Calculated results with some random noise added

polar orthorhombic HfO2 (Pca21), 1NN complex of Mg on the Hf sublattice with Ta on the Hf sublattice | approximate HSE06 (remark: some electrons of Mg_Hf–Ta_Hf(-5) may be the host's own; Mg_Hf–Ta_Hf(-5) may not be converged; some electrons of Mg_Hf–Ta_Hf(-6) may be the host's own; Mg_Hf–Ta_Hf(-6) may not be converged) | charge transition level (-5/-6) below the conduction band minimum 0.2 eV
α-Al2O3, W atom at an interstitial site in the +2 charge state, unpaired electrons: 2 | approximate r2SCAN (remark: 1 of the search's elastic bands or relaxations gave no result, which could hide a lower path) | migration barrier (along [0 0 1]) 4.06 eV
3C-SiC, C at a Si site paired with C on the Si site | approximate HSE06 | neutral binding energy -0.08 eV
HfZrO4 (Pc), Sc_Hf-Ti_Hf complex, an ordered alloy | approximate HSE06 | binding energy of the pair in charge state -3 -0.3 eV